Estimated by a model fitted to DFT

| Crystal | System | Functional | Binding energy (positive if they attract) (Cu_Zr(0) + Na_Zr(-1) → Cu_Zr–Na_Zr(-1)) [eV] |
|---|---|---|---|
| Hf0.5Zr0.5O2 in hafnia's polar orthorhombic form, with Hf and Zr in alternate (001) planes | single Na atom replacing Zr next to Cu on the Zr sublattice | ML-estimated HSE06 | 1.31 |